ML estimates for possibly hypothetical materials.

With ML-HSE06, we obtain for CrTi2O7 in P-1 a clamped-ion dielectric permittivity ε(∞) of 4.73.